Estimated by a model fitted to DFT

orthorhombic Si2N2O, nearest-neighbor pair of P on the Si site and Lu on the Si site
functional: estimated HSE06
remark: shallow levels aren't counted
transition level below conduction band (-2/-4): 0.06 eV

crystalline InGaZnO4, with Ga and Zn ordered in rows, Y on the In sublattice with substitutional Zn on the O site as its nearest neighbour
functional: ML-HSE06
binding energy in the neutral charge state: 0.14 eV

C (space group Fd-3m), Cr interstitial as a nearest neighbour of Sn substituting for C
functional: surrogate HSE06
binding energy when E_F lies at the valence band's top: 0.77 eV

HfZrO4 (space group Pc), Cu on Hf's site next to Ge on Hf's site, an ordered alloy
functional: surrogate HSE06
remark: shallow levels aren't counted
position of the +1/0 level above the VBM: 0.64 eV

quartz (SiO2) (space group P3221), V_Si vacancy beside N replacing an O atom
functional: ML-predicted HSE06
binding energy of the 0 complex: 3.3 eV

Si-I, Ag replacing a Si atom next to a Mn atom at an interstitial site
functional: surrogate HSE06
remark: shallow levels aren't counted
+2/+1 ionization level above the VBM: 0.09 eV

rock-salt MgO, S on O's site next to interstitial Mn
functional: ML-estimated HSE06
binding energy (positive if they attract) (between neutral defects): 0.25 eV

SiC (space group P63mc), Ca migration by the vacancy mechanism, 4H, on Si's site, paired with a vacancy of Si, charge 0
functional: ML-r2SCAN
migration enthalpy: 4.89 eV

monoclinic HfO2 (space group P21/c), Nb_Hf-Cu_i pair
functional: ML-predicted HSE06
remark: shallow levels aren't counted
transition level for 0/-2 relative to the VBM: 5.13 eV

BN, interstitial Cr atom in the +1 charge state, hexagonal
functional: ML-predicted r2SCAN
hopping barrier for long-range diffusion: 0.42 eV

SiGe, ordered as zinc blende (the real alloy is random), C on Si's site next to Sn on Si's site
functional: ML-estimated HSE06
complex binding energy, C_Si(0) + Sn_Si(0) → C_Si–Sn_Si(0): 0.15 eV

hcp Co, B on Co moving with a neighbouring V_Co
functional: ML-estimated r2SCAN
migration barrier: 0.85 eV